Machine-learning estimates, not calculations

Na(110) on Li2SiO3(100) (lithium metasilicate structure) was studied in ML-r2SCAN+rVV10 (remark: this method failed a lab check: a work of adhesion's change between two substrates), where its reversible work per unit area to separate the interface into two free surfaces equals 0.35 J m-2.
Within ML-r2SCAN+rVV10, the rock salt-structured SrO (001)/Ta (110) interface (remark: this method failed a lab check: a work of adhesion's change between two substrates) is found to have a reversible work per unit area to separate the interface into two free surfaces of 1.29 J m-2.
Pm-3m ScAl3(110) on Fm-3m Na2Te(110) was studied in ML-r2SCAN+rVV10 (remark: this method failed a lab check: work of separation), where its work per unit area to separate the interface into two free surfaces equals 0.72 J m-2.
Within ML-r2SCAN+rVV10, tetragonal NbAs (103) deposited on monoclinic NbSe3 (10-1) is found to have a work per unit area to separate the interface into two free surfaces of 0.59 J m-2.
Within ML-r2SCAN+rVV10, the thortveitite-structured Sc2Si2O7 (110)/K (110) interface (remark: this method failed a lab check: a work of adhesion's change between two substrates) is found to have a reversible work per unit area to separate the interface into two free surfaces of 0.51 J m-2.
the lithiophosphate-structured Li3PO4 (010)/Tl (0001) interface was studied in ML-r2SCAN+rVV10 (remark: this method failed a lab check: a work of adhesion's change between two substrates), where its reversible work per unit area to separate the interface into two free surfaces equals 0.36 J m-2.
Within ML-r2SCAN+rVV10, hexagonal V2AlC (10-10) deposited on hexagonal Hf (10-10) is found to have a work per unit area to separate the interface into two free surfaces of 3.33 J m-2.
Within ML-r2SCAN+rVV10, cubic ZnS (110) deposited on tetragonal NiSi3P4 (101) is found to have a work per unit area to separate the interface into two free surfaces of 0.91 J m-2.